Machine-learning estimates, not calculations

Crystal, Functional, Remark, Work per unit area to separate the interface into two free surfaces [J/m²]
Fd-3m LiZn(111) on Fm-3m K2PtCl6(111), surrogate r2SCAN+rVV10, this method failed a lab check: work of separation, 1.3